ML estimates for known or invented materials (not calculations):

## InCa₃K₃As₄ (space group P3)
ML-r2SCAN+rVV10 results
hole effective mass in the ab plane: 2.1 m₀

## Ge₄Ta₂O₉ (space group P3̄c1)
ML-r2SCAN+U results
hole effective mass in the ab plane: 0.9 m₀

## layered hexagonal MoMgN₂
ML-DFT-r2SCAN results
hole effective mass in the ab plane: 0.4 m₀

## La₂GeBr₂ (space group P3̄m1)
ML-r2SCAN+rVV10 results
hole effective mass in the ab plane: 1.3 m₀

## Ag2Mg(TeO3)2 (space group R-3m)
ML-DFT-r2SCAN results
hole effective mass in the ab plane: 4 m₀

## Cd₂RaS₃ (space group P3̄m1)
ML-r2SCAN+rVV10 results
hole effective mass in the ab plane: 1.1 m₀

## NbPtCoO₆ (space group P4₂nm)
ML-r2SCAN+U results
hole effective mass in the ab plane: 4 m₀

## La2H4Te (space group R-3m)
ML-DFT-r2SCAN results
hole effective mass in the ab plane: 0.4 m₀

## Li2IrTeO6 (space group R3)
ML-DFT-r2SCAN results
hole effective mass in the ab plane: 4 m₀

## Ga₂Be₃Si₆O₁₈ (space group P6/mcc)
ML-DFT-r2SCAN results
hole effective mass in the ab plane: 5 m₀

## LaTl₃S₃ (space group R3̄)
ML-r2SCAN+rVV10 results
hole effective mass in the ab plane: 0.8 m₀

## CoWO₆B (space group P3̄)
ML-r2SCAN+U results
hole effective mass in the ab plane: 4 m₀